Estimates, from a fitted model

Each compound, then its ML-estimated fundamental gap [eV]
CsYSe3O8, 4.59
HfS1.7Te0.3, 1.10
AlCdHg4InTe8, 0.87
BiCoTe, 0.05
Cs2AgBiBr5.46I0.54, 2.21
Rb0.8Cs1.2Ni3O4, 2.20
Hg4.95Cd2.55As4Cl6, 2.02
orthorhombic AgBiO4Zr (Imma, orthorhombic), 2.82